Estimated by a model fitted to DFT

ML-predicted r²SCAN+rVV10 gives P63/mcm Ti5Si3(10-11) on Fm-3m YB12(110) a work of interfacial separation of 4.53 J/m².

ML-predicted r²SCAN+rVV10 gives a Cr3C (011)/Hf5Te4 (100) stack a work of interfacial separation of 2.11 J/m².

ML-predicted r²SCAN+rVV10 predicts that a HgPo (110)/NdAlO3 (10-14) stack (remark: this method failed a lab check: work of separation) has a work of interfacial separation of 0.75 J/m².

ML-predicted r²SCAN+rVV10 predicts that I4/mcm Ta2Si(101) on Pnma CaH2(011) (remark: this method failed a lab check: work of separation) has a work of interfacial separation of 2.06 J/m².

ML-predicted r²SCAN+rVV10 gives Pm-3m BaNbO3(110) on Pm-3m LaMg(110) a work of interfacial separation of 2.36 J/m².

ML-predicted r²SCAN+rVV10 gives a film of Ag (001) on Y2O3 (110) (bixbyite type) (remark: this method failed a lab check: a work of adhesion's change between two substrates) a work of separation (WoS) of 0.87 J/m².

ML-predicted r²SCAN+rVV10 predicts that a TiNiSn (110)/Sc2Te3 (001) stack has a work of interfacial separation of 2 J/m².

ML-predicted r²SCAN+rVV10 gives a TiW (100) [bcc (100)]/VNi3 (101) stack a work of interfacial separation of 5.32 J/m².